MnFe12As4Rh45 (space group P4/mmm, no. 123)
functional: ML-r2SCAN meta-GGA
v_F,rms: 2.95 ×10⁵ m/s

MgNb4O20As4 (space group P1, no. 1)
functional: ML-r²SCAN+U shifted to the HSE06 gap
optical anisotropy Δn (589 nm): 0.099

CaSrSe2 (space group P4/nmm, no. 129)
functional: ML-r²SCAN+rVV10 shifted to the HSE06 gap
direct-transition absorption coefficient α(589 nm): 0.0 per μm

SnRhAu2 (space group P4/mmm, no. 123)
functional: ML-r2SCAN meta-GGA
elastic modulus c13: 138 GPa

MgZn3Pt4Ca2 (space group P-4m2, no. 115)
functional: ML-r2SCAN meta-GGA
interband contribution to ε_2 at 1.5 eV: 26.9

BeCd3Te4 (space group P-43m, no. 215)
functional: ML-r2SCAN meta-GGA
m*_pol (electron): 0.133 mₑ

Li8Si3PoGe3N8 (space group Pm, no. 6)
functional: ML-r2SCAN meta-GGA
largest piezoelectric shear constant d: 6.2 pC/N

Hf8Ti3In6Pd (space group Fm-3m)
functional: ML-r2SCAN meta-GGA
resistivity–mean free path product (ρλ): 35.6 ×10⁻¹⁶ Ω m²

Gd6RuBi2 (space group P-62m)
functional: ML-r2SCAN meta-GGA
v_l: 3.24 km/s

K2GePH7 (space group C2/c, no. 15)
functional: ML-r2SCAN meta-GGA
electron DOS effective mass: 1.08 mₑ

Ru5Al4Y (space group P4/mmm, no. 123)
functional: ML-r2SCAN meta-GGA
reflectance at the dip: 31.1 %

amorphous Cu61Sr21Zr18 oxide
functional: ML-r²SCAN+rVV10
remark: a learned potential made the glass
average cation coordination number: 5.22

I-4 ZnGa2Te4 (001)/R-3m KNdSe2 (10-14), coincidence cell 2
functional: ML-r²SCAN+rVV10
interfacial dipole: 1.18 eV

Ba4Y7LuO16 (space group P321)
functional: ML-r2SCAN meta-GGA
specific isochoric heat capacity c_v at T = 298 K: 0.369 J g⁻¹ K⁻¹

Tl5AmS4 (space group C2/m)
functional: ML-r²SCAN+rVV10
crystal density: 8.12 g/cm3

Pt5Mg3 (space group Cmmm, no. 65)
functional: ML-r2SCAN meta-GGA
highest phonon frequency ω_max: 301 cm⁻¹